{"compound": "Se62Te38 glass", "method": "ML-r2SCAN+D3", "remark": "a learned potential made the glass", "ΔE_form [eV per atom]": 0.07}
{"compound": "amorphous Ta93Mg7 oxynitride with 30% N", "method": "ML-r2SCAN", "remark": "a learned potential made the glass", "ΔE_form [eV per atom]": -2.19}